Rough figures, taken from calculations and perturbed at random.

The n-SBH for an Al/ZnO(0001) stack (remark: this method failed its lab check), according to approximate r2SCAN with HSE06 band edges, is about 0.01 eV.
With approximate r²SCAN, the (0 0 1) in-plane migration barrier for Mn migration by the interstitial mechanism in WSe2 (P63/mmc, bulk 2H, charge +2, unpaired electrons: 5) is about 0.8 eV.
We report the approximate r²SCAN association energy for C_O (q = +4) + Hf_Ga (q = +1) -> (C_O–Hf_Ga) (q = +5) (energy released on pairing) for C on O's site next to Hf on Ga's site in beta-Ga2O3 (C2/m) (remark: C_O–Hf_Ga(+5) may not be converged; the host may rearrange around C_O–Hf_Ga(+5)) as -1.92 eV.
Within the approximate r²SCAN approximation, the lowest energy found relative to the nearest-neighbour configuration for defects 4.37 Å apart in charge state -4 for a C-on-N substitution paired with an Al-site vacancy in AlN (remark: C_N–v_Al(-4) may not be converged; C_N–v_Al can rearrange into a lower defect) takes the value about -0.90 eV.
